None of the values below was calculated or measured; each is a machine-learned estimate of what the named method would yield. Some random noise has been added.

The energy of segregation (dopant at the optimal interface site minus dopant in the semiconductor) obtained with estimated r2SCAN for substitutional Bi on the Ge site located at the Ge(111)/Ti3Ir boundary (remark: an idealized interface) is -1.00 eV.
In estimated r2SCAN, the segregation energy (dopant energy at the best interface site minus that inside the semiconductor) associated with amorphous In0.8Nb0.2O1.7 on Si(001) with an interstitial Ta atom at the interface (remark: an idealized interface; a learned potential made the glass) is -2.6 eV.
The predicted solute segregation energy (energy with the dopant at its preferred interface site less that with it in the semiconductor) for one C atom in an interstitial position at the interface of Pb on Si(001) (remark: an idealized interface), using estimated r2SCAN, is -1.7 eV.
Estimated interfacial dopant segregation energy for one vanadium atom in an interstitial position at the buried interface of Zr5Ge3 (Mn5Si3 type)-covered Si(110) (remark: an idealized interface) (estimated r2SCAN): -2.37 eV.
The estimated r2SCAN result for the energy of segregation (dopant at the optimal interface site minus dopant in the semiconductor) of a single Fe interstitial at the interface between ZrGe and Si(111) (remark: an idealized interface) is about -1.66 eV.
We consider Be on the Si sublattice placed at the Cu-on-Si(110) interface (remark: an idealized interface), for which the estimated r2SCAN bulk-to-interface segregation energy is -1.2 eV.
For a single S interstitial at the buried interface of amorphous Y2O3-covered SiGe(001) (remark: an idealized interface; a learned potential made the glass), we find the estimated r2SCAN interfacial segregation energy (energy at the preferred interface site, taking the semiconductor interior as zero) to be -2.7 eV.
For a single Cu interstitial at the junction of PtGe2 (CaCl2 type) and Ge(111) (remark: an idealized interface), we find the estimated r2SCAN bulk-to-interface transfer energy (dopant energy at the best interface site minus that in the semiconductor) to be about -1.74 eV.
This section concerns Ta at an interstitial site placed at the Sc3Si5-on-Si(001) interface (remark: an idealized interface), whose segregation energy (best interface site versus semiconductor bulk, negative values favour pile-up) in estimated r2SCAN is -2.1 eV.
For a single Li interstitial at the interface of Si(111) with an overlayer of Os (remark: an idealized interface), we find the estimated r2SCAN segregation energy to be about -0.10 eV.
The table lists the estimated r2SCAN interface segregation energy for Eu on SiGe(001) with Au at an interstitial site at the interface (remark: an idealized interface) as about -4.90 eV.
Our estimated r2SCAN estimate of the dopant segregation energy for the Ti interstitial at the interface between Hf and Si(001) (remark: an idealized interface) is -1.14 eV.
Estimated r2SCAN energy of segregation (dopant at the optimal interface site minus dopant in the semiconductor) for Na on SiGe(110) with the N_Si substitutional defect at the interface (remark: an idealized interface): about -2.0 eV.
The interface segregation energy that estimated r2SCAN assigns to P substituting for Si placed at the Zr5Ge3-on-Si(001) interface (remark: an idealized interface) is -1.5 eV.
The estimated r2SCAN interface segregation energy for Bi at a site normally held by Si at the plane of contact between amorphous La2O3 and Si(001) (remark: an idealized interface; a learned potential made the glass) is -0.4 eV.
